ML-r²SCAN predicts that Sc2VRh5B2 (P4/mbm) has an elastic modulus of 252 GPa. ML-r²SCAN predicts that zinc aluminum silicide (ZnAl5Si) (R3m, #160) has a resistivity–mean free path product along the best axis of 6.88 ×10⁻¹⁶ Ω m². ML-r²SCAN predicts that manganese calcium niobium oxide (MnCa2Nb2O8) (R-3, #148) has a phonon cutoff frequency of 824 cm-1. ML-HSE06 with spin–orbit coupling gives the InAs1−xSbx (x = 0.1875)/CdxMg1−xSe (x = 0.9375) heterojunction on a (001) InAs0.875P0.125 substrate a predicted band gap of InAs0.8125Sb0.1875 of 0.131 eV.